| Compound | Space group | Theory | Remark | Result |
|---|---|---|---|---|
| Th3Pt | Cmcm | ML-r2SCAN | - | K_0 71 GPa |
| triclinic K1 N4 Rb1 V2 | P1, #1 | ML-r2SCAN+rVV10 | - | formation enthalpy -0.9 eV atom⁻¹ |
| (001) tetragonal Ta1 W2 Zr2 surface | I4/mmm, #139 | ML-r2SCAN | - | E_vac − E_F 3.2 eV |
| P6/mmm FeSn(0001) on I-42m Cu2CdSnTe4(101) | - | ML-r2SCAN+rVV10 | this method failed a lab check | W_sep 1.6 J/m² |